Within an ML model of the study of a defect (r2SCAN, against HSE06's band edges, with one trapped carrier's self-interaction removed), aluminum-site copper in AlPSeZn (R3m, rhombohedral) (remark: further charges may be stable) is found to have a defect's formation energy in mid-gap, under the growth that favours it of 1.32 eV. Calcium-site sodium in As2CaO6 (P-31m, trigonal) (defect formation energy minimized over growth conditions) was studied in ML-r2SCAN with HSE06 band edges (remark: further charges may be stable), where its formation energy with Fermi level in mid gap equals 0.45 eV. Within ML-r2SCAN with HSE06 band edges, selenium-site nitrogen in RhSbSe (P2_13, cubic) (defect formation energy minimized over growth conditions) (remark: further charges may be stable) is found to have a formation energy with Fermi level in mid gap of 3.83 eV. An oxygen vacancy in O4TaY (I4_1/a, tetragonal) (defect formation energy minimized over growth conditions) was studied in ML-r2SCAN with HSE06 band edges (remark: further charges may be stable), where its formation energy with Fermi level in mid gap equals 0.24 eV. A hydrogen interstitial in OSSn (Pnna, orthorhombic) was studied in an ML model of the study of a defect (r2SCAN+rVV10, against HSE06's band edges) (remark: further charges may be stable), where its defect's formation energy in mid-gap, under the growth that favours it equals -0.09 eV. An oxygen vacancy in Al2O5Zn2 (Cc, monoclinic) (defect formation energy minimized over growth conditions) was studied in ML-r2SCAN with HSE06 band edges (remark: further charges may be stable), where its formation energy with Fermi level in mid gap equals 1.15 eV. Co on Ta's site in Sr2TaN3 (C2/c) (in the growth that favours it most) was studied in ML-r2SCAN with HSE06 band edges (remark: further charges may be stable), where its formation energy with Fermi level in mid gap equals 1.99 eV. Within an ML model of the study of a defect (r2SCAN, against HSE06's band edges), interstitial H in KCuMgTe2 (P3m1) (remark: further charges may be stable) is found to have a defect's formation energy in mid-gap, under the growth that favours it of 1.23 eV. Li on Al's site in LiAlS2 (I-42d) (in the growth that favours it most) was studied in ML-r2SCAN with HSE06 band edges (remark: further charges may be stable), where its formation energy with Fermi level in mid gap equals 1.23 eV. Within ML-r2SCAN+rVV10 with HSE06 band edges, interstitial H in Ca2SiSe4 (Pnma) (in the growth that favours it most) (remark: further charges may be stable) is found to have a formation energy with Fermi level in mid gap of 1.74 eV. Within ML-r2SCAN+rVV10 with HSE06 band edges, rubidium-site strontium in Hg3Na3Rb2S2Se5 (Aea2, orthorhombic) (defect formation energy minimized over growth conditions) (remark: further charges may be stable) is found to have a formation energy with Fermi level in mid gap of 0.47 eV. Within ML-r2SCAN+rVV10 with HSE06 band edges, sulfur-site phosphorus in InLiS2 (R-3m, rhombohedral) (defect formation energy minimized over growth conditions) (remark: further charges may be stable) is found to have a formation energy with Fermi level in mid gap of 1.46 eV.